Nd3Cr5O12 shows an ML-estimated thermal conductivity of around 5.5 W/(m K).
Pd5Si2 shows an ML-estimated thermal conductivity of around 21.9 W/(m K).